To the reader: each result here is what a machine-learned model estimates the named functional would give, not a calculation or measurement. Some random noise has been added.

The table lists the ML-predicted HSE06 association energy (neutral defects, isolated defects minus complex) for interstitial Sc neighboring a Sc-on-Ge substitution in zinc-blende SiGe (an ordered alloy) as 2.5 eV.
For reference, the ML-predicted HSE06 binding energy Eb (energy cost of separating the pair) for neutral defects for a Hf–Ni defect pair (Hf_Ge–Ni_Ge) in zinc blende Si0.5Ge0.5 (an ordered alloy) is about 0.79 eV.
Applied to sodium in an interstitial position complexed with boron in an interstitial position in Si-I, ML-predicted HSE06 gives the pair binding energy (neutral pair from neutral constituents, energy released on pairing) as 1.73 eV.
When Br on Si's site next to Sr on Si's site in zinc-blende SiGe (F-43m, an ordered alloy) is treated with ML-predicted HSE06, the binding energy (positive if they attract) (between neutral defects) is about 1.9 eV.
System: a Ca-vacancy complex (VGe–CaGe) in diamond-cubic Ge; functional: ML-predicted HSE06; complex binding energy (energy released on pairing) for neutral pair from neutral constituents: about 3.2 eV.
Using ML-predicted HSE06, we find that the total cluster binding energy for a vacancy decorated with one Se and three Sb on adjacent substitutional sites in diamond-cubic Ge (Fd-3m) (remark: all defects neutral) is 6.93 eV.
In ML-predicted HSE06, the pairing energy (neutral defects, isolated defects minus complex) associated with Zr_i–Y_Si in zinc-blende Si0.5Ge0.5 (ordered alloy) is about 2.2 eV.
Turning to an interstitial Cl atom neighboring an interstitial Cu atom (Clᵢ–Cuᵢ) in germanium (Ge), the ML-predicted HSE06 binding energy (positive if they attract) (between neutral defects) amounts to about 0.3 eV.
For the E_bind for neutral pair from neutral constituents (energy released on pairing) for a Ni_{Ge}-Na_{i} pair in diamond-cubic germanium, the ML-predicted HSE06 value is 1.48 eV.
The pair binding energy (neutral pair from neutral constituents, > 0 is attractive) that ML-predicted HSE06 assigns to F on Ge's site next to Zr on Si's site in zinc-blende SiGe (F-43m, an ordered alloy) is 2.70 eV.
Checked the ML-predicted HSE06 total vacancy-dopant binding energy for a complex of one vacancy and three Sn and one As on adjoining lattice sites in α-germanium (remark: all defects neutral) and got 2.96 eV.
For a system consisting of an interstitial aluminum atom held at a vacancy decorated with three Se on adjacent substitutional sites in diamond cubic elemental silicon, the ML-predicted HSE06 interstitial trapping energy (energy before capture minus energy after, neutral charge states throughout) is 2.22 eV.
For the defect in diamond-cubic Ge (Fd-3m) made by adding an interstitial zirconium atom to a complex of one vacancy and three Zn on adjoining lattice sites, the sequential binding energy (energy with which the preformed neutral cluster holds one further neutral interstitial) expected from ML-predicted HSE06 is 2.12 eV.
At the ML-predicted HSE06 level, the vacancy-dopant cluster binding energy (amount by which the neutral cluster lies below all its isolated neutral parts) for the Ga3MgV cluster in diamond-cubic Ge is 3.24 eV.
